formula	space group	system	functional	remark	transition level ε(+1/0) measured from the VBM [eV]
Cu2ZnGeS4	I-4	Zn on Cu's site	ML-HSE	further charges may be stable	1.82